Output of a DFT surrogate for known or invented materials (not first-principles results).

At the ML-r2SCAN level, Ca2Mn2Zn6Os in I4/mmm shows a shear modulus of 35.7 GPa.
According to ML-GW (G0W0 from r²SCAN), Be15CoS16 in P21/c has an estimated VBM–CBM gap of 2.85 eV.
At the ML-r2SCAN level, a V_{S}^{×} center in InGaS3 in P63/mmc (S-rich) shows an E_form of 1.96 eV.
At the ML-r2SCAN level, NiInGe in R3m (remark: without LO-TO splitting) shows a highest-frequency Γ mode without LO–TO splitting of 227 cm⁻¹.
According to ML-r2SCAN, β-Ga2O3(-201) with a MoNi3 overlayer has an interfacial energy γ of 2.06 J/m².
According to ML-r2SCAN, Y2Au3Ga4Sn in P4/mcc has a heat of formation of -0.58 eV atom⁻¹.
According to ML-r2SCAN, HfSn on CdTe(110) has an interfacial energy γ of 0.41 J/m².
At the ML-PBEsol level, Zr8O11 in Cc shows a shear modulus of 103 GPa.
At the ML-r²SCAN with HSE06's shift level, a-HfO2-Y2O3-Nb2O5 (molar ratio 85.1:11.5:3.4) (remark: a learned potential made the glass; this method failed a lab check) shows an estimated optical band gap (Tauc) of 4.71 eV.
According to ML-r2SCAN, the (0001) surface of Pt3Sb4Se2 in P31m has a r2SCAN-calculated hydrogen adsorption energy ΔE_H of 0.13 eV.
According to ML-r²SCAN+U, KNi3AlSi3O10(OH)2 in P1 has a shear modulus of 34.7 GPa.
At the ML-r2SCAN level, TaTi2NiIr2Sn3 in Amm2 shows a heat of formation of -0.50 eV atom⁻¹.
According to ML-r²SCAN with HSE06 band edges, GaN(000-1) with a ZrOs2 overlayer (remark: this method failed a lab check) has an electron barrier height of 0.75 eV.
According to ML-HSE06+SOC, a Si0.78125Ge0.1875Sn0.03125/GaSb0.6875As0.3125 heterostructure (substrate: InP(001)) (remark: this method failed a lab check) has a valence band offset of Si0.78125Ge0.1875Sn0.03125 with respect to GaAs0.3125Sb0.6875 of -0.33 eV.
According to ML-r²SCAN+rVV10, the (100) surface of Cd2BeTe3 in Cmc21 has a VBM depth below vacuum of 5.63 eV.
According to ML-r²SCAN+rVV10, a-MgO-SiO2-ZrO2 (molar ratio 52:41:7) (remark: a learned potential made the glass) has a Young's modulus of 104 GPa.